Values estimated by a neural network for known or invented materials (not first-principles results):

ML-r2SCAN run on a-SiO₂/Lu₃Mo interface (remark: a learned potential made the glass; this method failed a lab check) finished: metal gate effective work function = 3.3 eV
ML-r2SCAN run on a-HfO₂/SiTi interface (remark: a learned potential made the glass; this method failed a lab check) finished: metal gate effective work function = 3.7 eV